Properties predicted by machine learning for real and hypothetical materials

According to ML-r2SCAN, Be2SeS (Cm) has a static dielectric constant ε0 of 7.
At the ML-r2SCAN level, Ga2C (I-4m2, tetragonal) shows a predicted energy band gap of 0.0 eV.
At the ML-r2SCAN with hybrid band edges level, ML tungsten disulfide covered by a-Al0.7Zr0.3O1.65 (remark: a learned potential made the glass; this method failed a lab check) shows a conduction band offset Ec(insulator) − Ec(semiconductor) of 1.8 eV.
At the ML-HSE06+SOC level, the junction between Sn0.0625Ge0.9375 and Ge0.96875Si0.03125, pseudomorphic on Si0.75Ge0.25(001) (remark: this method failed a lab check) shows a valence band offset Ev(first layer) − Ev(second layer) of 0.2 eV.
At the ML-r2SCAN with hybrid band edges level, gallium nitride covered by a-Ge0.6Ga0.4O1.8 (remark: a learned potential made the glass; this method failed a lab check) shows a conduction band offset Ec(insulator) − Ec(semiconductor) of 0.8 eV.
According to an ML model of the study of adsorption in HSE06 (starting from r2SCAN's structures), the (1 1 7) surface plane of NiMn3 (P4/mmm, tetragonal) has an E_ads of CO (HSE06) of -1.8 eV.
According to ML-r2SCAN with hybrid band edges, amorphous Hf0.5Tm0.5O1.27N0.32 on GaN (remark: a learned potential made the glass; this method failed a lab check; 4f levels left out) has a conduction band offset Ec(insulator) − Ec(semiconductor) of 1.3 eV.
At the ML-r2SCAN level, MnRhZn2 (Fm-3m, cubic) shows a shear modulus μ of 52 GPa.
At the ML-r2SCAN level, ScGaO3 (R-3) shows a hole effective mass of 2.7 mₑ.
At the ML-r2SCAN with HSE06 band edges level, InGaP2 (110) contacted by V2B3 (remark: this method failed a lab check) shows a Schottky barrier to the conduction band of 0.7 eV.
At the ML-HSE06+D3 level, Co2MnS4 (Fd-3m) shows a predicted energy band gap of 1.8 eV.
At the ML-r2SCAN+rVV10 with HSE06 band edges level, a thallium (0001)/β-gallia-type gallium oxide (010) stack shows a Schottky barrier to the conduction band of 1.2 eV.
At the ML-r2SCAN level, TiVWB6 (P-6m2) shows a shear modulus μ of 244 GPa.
According to ML-r2SCAN with hybrid band edges, gallium nitride covered by a-Ti0.6Ca0.4O1.6 (remark: a learned potential made the glass; this method failed a lab check) has a conduction band offset Ec(insulator) − Ec(semiconductor) of 1.2 eV.
At the ML-r2SCAN+rVV10 with HSE06 band edges level, the point defect Sn_Bi in Ba2CaBi2 (Cmc21, orthorhombic) (remark: further charges may be stable) shows an ε(1-/0) − Ev of 0.5 eV.
At the ML-r2SCAN+U level, Cu2Ti3O7 (P-1, triclinic) shows a shear modulus μ of 39 GPa.
At the ML-HSE06 level, Fe on Cu's site in MnFeCu2S4 (C2221) (remark: further charges may be stable) shows an ε(0/1+) − Ev of 0.9 eV.
According to ML-r2SCAN+rVV10, the (0 0 1) surface plane of K6Ni3Sb2P4 (Cmcm, orthorhombic) has an IP of 2.0 eV.
According to ML-r2SCAN, Rb2Be3ZnSeF15 (P21, monoclinic) (remark: without LO-TO splitting) has a maximum zone-center phonon frequency (no LO-TO splitting) of 912 1/cm.
At the ML-r2SCAN+rVV10 with HSE06 band edges level, Pnma Sr2Si(100) on Cmc21 Si2N2O(110) shows a valence band offset Ev(film) − Ev(substrate) of 3.3 eV.
At the ML-r2SCAN+rVV10 level, Cr2SnO4 (Pba2) shows a bulk elastic modulus of 88 GPa.
According to ML-r2SCAN+D3, amorphous As11Ge6Se77S6 (remark: a learned potential made the glass) has a formation energy E_f of 0.0 eV atom⁻¹.
According to ML-r2SCAN, Gd2Pt (Pnma, orthorhombic) has a predicted energy band gap of 0.0 eV.
At the ML-r2SCAN+rVV10 level, Li4Ga2O4 (P21/c, monoclinic) shows a hole effective mass of 2.2 mₑ.